Approximate values: calculated results with some random noise added.

The predicted electron barrier from the lower sheet into the upper for MoO₃/Bi₂Te₂Se bilayer (remark: unreliable, as it has next to no gap), using approximate r²SCAN+rVV10 with HSE06 band edges, is about -0.22 eV.
Approximate HSE06 predicts the binding energy (positive if they attract) (Fermi level at the valence band's top) for Na at an interstitial site next to a substitutional In atom in Si to be about 0.7 eV.
Approximate HSE06 binding energy (positive if they attract) (between neutral defects) for F at an interstitial site next to Ti replacing Zr in monoclinic ZrO₂ (P2₁/c) (remark: the host may rearrange around Ti_Zr–F_i(0); Ti_Zr–F_i can rearrange into a lower defect; the host may rearrange around F_i(0); F_i can rearrange into a lower defect): about 0.42 eV.
Method: approximate PBE0; property: binding energy (positive if they attract) (Si_Sc(+1) + v_Sc(+2) → Si_Sc–v_Sc(+3)); structure: Si on Sc's site next to a vacancy of Sc in cubic Sc2O3 (Ia-3) (remark: the host may rearrange around Si_Sc–v_Sc(+3); the host may rearrange around v_Sc(+2); a lower state of v_Sc(+2) may be missing); value: about 1.0 eV.
[approximate HSE06] The metastable transition level above valence band (+3/+2) for N on O's site next to W on Hf's site in HfZrO4 (Pc, an ordered alloy) (remark: a level of N_O–W_Hf may be missing) is about 1.7 eV.
Note on MgPSe3 on WSi2N4 (remark: this method failed a lab check: barrier for holes): hole barrier from the lower sheet into the upper with approximate r²SCAN+rVV10 with HSE06 band edges is about 1.12 eV.
